vanadium chromium silicide V5CrSi2 (space group P-4m2), neutral Cr monovacancy, Cr-rich
functional: ML-r²SCAN
energy of formation: 2.2 eV

PbCrO4 (space group I41/amd), neutral O vacancy, O-rich
functional: ML-r²SCAN
energy of formation: 3.4 eV

strontium ruthenium oxide Sr4RuO6 (space group R-3c), neutral O monovacancy, O-rich
functional: ML-r²SCAN
energy of formation: 4.9 eV

bismuth scandium oxide BiSc3O6 (space group Pcca), neutral O monovacancy, O-rich
functional: ML-r²SCAN
energy of formation: 4.4 eV